# Approximate values from a learned model for possibly hypothetical materials

| Formula | Space group | Case | Functional | Remark | Result |
|---|---|---|---|---|---|
| amorphous Al2O3 with a largely disordered BeIr overlayer | - | - | ML-r2SCAN | a learned potential made the glass | unrelaxed work of adhesion 2.7 J m⁻² |
| rhombohedral Ga2In3W | R-3m, #166 | - | ML-r2SCAN | - | predicted band gap Eg 0.0 eV |
| amorphous As38Te47Se15 (at.%) | - | - | ML-r2SCAN+rVV10 | a learned potential made the glass | density (d) 5.2 g/cm³ |
| tetragonal AlO64Sc15V16 | I-4m2, #119 | - | ML-HSE06 | - | predicted band gap Eg 4.2 eV |
| hexagonal potassium sulfide | P6_3/mmc, #194 | - | ML-HSE06 | - | predicted band gap Eg 3.2 eV |
| monoclinic CrKMoSe8W | P2, #3 | - | ML-r2SCAN+U and HSE06 | - | low-frequency dielectric constant 11 |
| amorphous Si0.63Al0.37O1.39N0.28 | - | - | ML-r2SCAN | a learned potential made the glass | ΔEf -2.6 eV per atom |
| monoclinic Ag2GeHgSe2Te2 | C2, #5 | missing tellurium atom (VTe) | ML-DD-RSH-CAM | further charges may be stable | acceptor ionization energy (0/−) 0.6 eV |
| monoclinic manganese niobate | C2/c, #15 | manganese diffusion via vacancies, ion charge: 2, path: the easiest | ML-HSE06 on a learned potential's paths | - | activation energy for migration 1.3 eV |
| monoclinic GaKP2Zn | P2/c, #13 | - | ML-r2SCAN | - | formation energy from the elements -0.5 eV per atom |
| tetragonal Cd3S4 | P-42_1m, #113 | - | ML-r2SCAN+D4 | - | formation energy from the elements -0.6 eV per atom |
| trigonal BaCuGaS7Si2 | P3_1, #144 | - | ML-r2SCAN | - | shear modulus G 22 GPa |